Surrogate-model predictions

With estimated r2SCAN+rVV10, we obtain for PrCuS2(001)/ScAlN2(010) [wurtzite (10-10)] a work of separation of 1.4 J/m².

Calculations on copper(111)/strontium orthovanadate (0001) with estimated r2SCAN+rVV10 (remark: this method failed a lab check: work of separation) yield a work of separation of 0.63 J/m².

Calculations on Co2AlSi2(11-20)/barium telluride (100) with estimated r2SCAN+rVV10 (remark: this method failed a lab check: work of separation) yield a work of separation of 0.89 J/m².

With estimated r2SCAN+rVV10, we obtain for Sb2Te2Se(0001)/CaIr2P2(10-10) a work of separation of 0.88 J/m².

Calculations on potassium oxide (111)/RbErS2(0001) with estimated r2SCAN+rVV10 yield a work of separation of 0.65 J/m².

Calculations on YNi2(110)/tetragonal zirconia(100) with estimated r2SCAN+rVV10 (remark: this method failed a lab check: work of separation) yield a work of separation of 2.37 J/m².

With estimated r2SCAN+rVV10, we obtain for zirconium ditelluride (0001)/Sr4As2O(001) (remark: this method failed a lab check: work of separation) a work of separation of 0.63 J/m².

With estimated r2SCAN+rVV10, we obtain for LaPt2(111)/titanium disilicide (001) [Fddd] a work of separation of 3.05 J/m².

Calculations on barium hydride iodide (001)/yttrium pyrogermanate (001) with estimated r2SCAN+rVV10 yield a work of separation of 0.58 J/m².

Calculations on Zr3Te(101)/discandium carbide (0001) with estimated r2SCAN+rVV10 yield a work of separation of 2.23 J/m².

With estimated r2SCAN+rVV10, we obtain for platinum(110)/phosphorus pentoxide (100) (remark: this method failed a lab check: work of separation) a work of separation of 0.43 J/m².

Calculations on thorium monophosphide (100)/triiron silicide (100) with estimated r2SCAN+rVV10 yield a work of separation of 3.34 J/m².

With estimated r2SCAN+rVV10, we obtain for platinum(110)/bismuth diselenide (10-1) (remark: this method failed a lab check: work of separation) a work of separation of 2.58 J/m².

With estimated r2SCAN+rVV10, we obtain for P-62m TaN(10-10) on Im-3m Li(110) a work of separation of 2.98 J/m².

With estimated r2SCAN+rVV10, we obtain for P21/c Co2Al9(011) on P63/mmc MoTe2(0001) (remark: this method failed a lab check: work of separation) a work of separation of 0.78 J/m².

Calculations on MgPd(110)/Ti2GaN(10-10) with estimated r2SCAN+rVV10 yield a work of separation of 1.75 J/m².